Machine-learning estimates for known or invented materials (not calculations):

We ran ML-r2SCAN meta-GGA on the V(Se)⁰ defect in ZnCd3Se4 (P-43m) (Se-rich) and found that its formation energy is 2.91 eV.
When the V(N)⁰ defect in AgCe2P2N (C2/m) (N-rich) is calculated with ML-r2SCAN meta-GGA, the formation energy is 2.01 eV.
When a neutral O vacancy in C6H8BrN3O2 (P21/c) (O-rich) is calculated with ML-r2SCAN meta-GGA, the formation energy is 2.35 eV.
We ran ML-r2SCAN meta-GGA on a neutral O vacancy in NaUO2(NO3)3 (R-3c) (O-rich) and found that its formation energy is 1.10 eV.
When the V(Fe)⁰ defect in FeAuSi (Pnma) (Fe-rich) is calculated with ML-DFT (PBEsol), the formation energy is 0.85 eV.
When the V(S)⁰ defect in Y2Ba2S5 (Pmc2_1) (S-rich) is calculated with ML-r2SCAN+rVV10, the formation energy is 4.42 eV.
We ran ML-r2SCAN meta-GGA on the V(Pt)⁰ defect in Pt5PdB3 (C2/m) (Pt-rich) and found that its formation energy is 1.41 eV.
When the V(Mg)⁰ defect in MgCuGe2O6 (C2/c) (Mg-rich) is calculated with ML-r2SCAN meta-GGA, the formation energy is 8.62 eV.
When the V(N)⁰ defect in InZn3N3 (P2) (N-rich) is calculated with ML-r2SCAN meta-GGA, the formation energy is 0.18 eV.
When a neutral O vacancy in Hf3ZrO6 (Cmm2) (O-rich) is calculated with ML-r2SCAN meta-GGA, the formation energy is 6.17 eV.
We ran ML-r2SCAN meta-GGA on a neutral N vacancy in Co2NbN2 (C2/m) (N-rich) and found that its formation energy is 1.03 eV.
We ran ML-r2SCAN meta-GGA on the V(Ti)⁰ defect in Ti2Pt2Y (P4/nmm) (Ti-rich) and found that its formation energy is 2.09 eV.